# Learned estimates of DFT results for real and hypothetical materials

Compound  Method  Schottky barrier height for electrons [eV]
LaInO3(001)–Pt(001) interface  ML-r2SCAN+rVV10 with HSE06 band edges  2.11
LaAlO3(10−14)–Sb(0001) interface  ML-r2SCAN+rVV10 with HSE06 band edges  2.03